Estimates for ideal, clean interfaces

I41/amd Zr9S2(101) grown on R-3 ZnSnF6(01-12) / estimated r2SCAN+rVV10 (remark: this method failed a lab check: work of separation) / work of separation 3.25 J/m²